Machine-learning estimates, not calculations

Calculations on a boron-on-hafnium substitution neighboring a nitrogen interstitial defect (B_Hf–N_i) in baddeleyite-type hafnium(IV) oxide with ML-hybrid DFT (HSE06) (remark: shallow levels aren't counted) yield a transition level below conduction band (+4/+2) of 5.09 eV.
Calculations on interstitial Cr next to interstitial Si in diamond cubic Si [Fd-3m] with estimated hybrid DFT (HSE06) (remark: shallow levels aren't counted) yield a transition level below conduction band (+2/+1) of 1.07 eV.